Surrogate-model predictions

{"compound": "RhSi(110) (P2₁3)/Sb₂Se₃(100) (Pnma)", "method": "ML-estimated r²SCAN+rVV10", "remark": "this method failed a lab check: work of separation", "ideal work of separation (W_sep) [J m-2]": 0.7}
{"compound": "Pm-3m ZrIr3(100) on Pnma SrSnO3(001)", "method": "ML-estimated r²SCAN+rVV10", "remark": "this method failed a lab check: work of separation", "ideal work of separation (W_sep) [J m-2]": 2.68}
{"compound": "RuAl(110)/Al-terminated V₂AlC(0001) (211 MAX structure) stack", "method": "ML-estimated r²SCAN+rVV10", "remark": "this method has passed no lab check, and failed one on pairs that react", "separation work [J m-2]": 4.03}
{"compound": "Sn(101) (I4₁/amd)/TbPO₄(100) (I4₁/amd)", "method": "ML-estimated r²SCAN+rVV10", "remark": "this method failed a lab check: work of separation", "ideal work of separation (W_sep) [J m-2]": 0.46}
{"compound": "Hf(101̄1) (P6₃/mmc)/RbTbSe₂(0001) (R3̄m)", "method": "ML-estimated r²SCAN+rVV10", "remark": "this method failed a lab check: work of separation", "ideal work of separation (W_sep) [J m-2]": 0.4}
{"compound": "Cu₂GeSe₃(010) (Cc)/MgBr₂(0001) (P3̄m1)", "method": "ML-estimated r²SCAN+rVV10", "ideal work of separation (W_sep) [J m-2]": 0.16}
{"compound": "Ti₃AlC(100) (Pm3̄m)/ZnAl₂O₄(100) (Fd3̄m)", "method": "ML-estimated r²SCAN+rVV10", "remark": "this method failed a lab check: work of separation", "ideal work of separation (W_sep) [J m-2]": 3.39}
{"compound": "Ca(111)/VSi₂(0001) (C40 structure) stack", "method": "ML-estimated r²SCAN+rVV10", "remark": "this method has passed no lab check, and failed one on pairs that react", "separation work [J m-2]": 1.92}
{"compound": "MgTi₂O₅(001) (Cmcm)/Ag₂O(100) (Pn3̄m)", "method": "ML-estimated r²SCAN+rVV10", "ideal work of separation (W_sep) [J m-2]": 1.59}
{"compound": "NbSe₂(0001) (P6₃/mmc)/SrSb₂O₆(112̄0) (P3̄1m)", "method": "ML-estimated r²SCAN+rVV10", "remark": "this method failed a lab check: work of separation", "ideal work of separation (W_sep) [J m-2]": 0.33}
{"compound": "CdS(110) (F4̄3m)/ZnTe(100) (F4̄3m)", "method": "ML-estimated r²SCAN+rVV10", "ideal work of separation (W_sep) [J m-2]": 0.59}
{"compound": "Au(001) on SiC(110) (zinc blende structure)", "method": "ML-estimated r²SCAN+rVV10", "remark": "this method failed its lab check", "separation work [J m-2]": 2.39}